Estimates, from a fitted model

Each compound, then its ML-estimated band gap [electron volts]
Cu1.9Ag0.1V2O7: 2.06
CsInPb2S6: 1.89
CdBiIO2: 2.57
Eu0.91Sn0.09Se (Fm-3m): 1.83
MgP2: 2.12
Ni15Ir1.8Si0.2O15: 3.21
GeS2O6: 5.79
Ba3InO4Cl: 3.84
Ba2Y1.13Sb0.87S5: 2.32
vacancy-ordered double perovskite Rb2TiI6: 0.92
BaCeAgO2S: 2.21
Ga0.06In0.94S11Sb5.75Tl1.75: 1.65
Tl2SnMnS4: 1.78
Sr2LaSb0.9V0.1O6: 3.46
Sr2SmOsO6: 1.39
Sr3Cu2Cl2O4: 1.45
Cs2CdTe2: 2.97
Hg3MgSe4: 0.67
BaSeF: 2.10
NaNb3(SeO6)2: 3.52
AgGa0.1In0.9Te2: 1.02
KGaTa2S7: 2.05
Sr2EuTaO6 (P21/c): 3.51
LaAlSb1.96As0.04: 0.44
ErSrAgS3: 2.70
BaRh2Se4 (I-42m): 0.83
ZnSbSe: 1.15
CdC2P3H2Cl: 3.02
Cd3As0.83P1.17: 0.27
CaPd(IO3)4: 1.94
SrY4Ti4O15: 3.67
K2ZnSn1.99Ti0.01Se6: 1.92